Surrogate-model predictions

| compound | symmetry | case | method | remark | result |
|---|---|---|---|---|---|
| polar orthorhombic HfO2 | - | Cu interstitial next to In on the Hf sublattice | surrogate HSE06 | shallow levels aren't counted | thermodynamic -2/-3 level above the valence band 5.9 eV |
| 4H-SiC | P63mc | chlorine on the silicon site beside arsenic on the silicon site | ML-HSE06 | shallow levels aren't counted | ε(0/-1) referenced to the valence band edge 2.74 eV |